ML-r2SCAN with hybrid band edges gives amorphous Ti0.8Nd0.2O1.9 on InAs (remark: a learned potential made the glass; this method failed a lab check; 4f levels left out) an electron barrier of 2.20 eV. ML-DFT-HSE06 gives BaSn2Ge2 [I4/mmm] a predicted band gap of 0.00 eV. ML-DFT-r2SCAN predicts that amorphous Hf65Zr24La11 oxide (remark: a learned potential made the glass) has a static dielectric constant of 21.1. ML-DFT-r2SCAN gives the PdTe–AlGaN₂(101̄0) interface an interface energy of 1.78 J/m². ML-r2SCAN+rVV10 predicts that an AgLaOS(102) [P4/nmm]/TeO₃(011̄2) [R3̄c] junction, lattice match 2 (remark: this method failed a lab check) has a work of separation of 1.66 J/m². ML-r2SCAN+rVV10 gives RbScTe₂ [R3̄m, no. 166] a hole mass of 0.42 m_e. ML-DFT-r2SCAN gives the (001) face of LaAl₈Cu₂Pd₃ [C2/m, no. 12] a work function of 3.72 eV. ML-DFT-HSE06 predicts that melt-quenched amorphous Y₀.₅₉Si₀.₄₁O₁.₃₇N₀.₂₂₃ (remark: a learned potential made the glass) has a predicted gap with tail states of 4.65 eV. ML-r2SCAN+rVV10 predicts that the (001) face of SrAlS₂F [P4/nmm, no. 129] (from the bulk band edges) has an ionization energy of 5.43 eV. ML-DFT-r2SCAN gives a-SiO₂/(Pm,Ti)O_x/a-HfO₂ (Pm:Ti = 75:25 in the interlayer) (remark: a learned potential made the glass; this method failed a lab check; the HfO2 is largely crystalline) a threshold shift of -0.407 V. an ML model of a learned potential gives melt-quenched amorphous Ge₅Si₁₁Se₁₉S₆₅ a density of 2.32 g/cm³. ML-DFT-r2SCAN predicts that BaPt₂GeSi [P4/nmm, no. 129] has a bulk modulus of 104 GPa.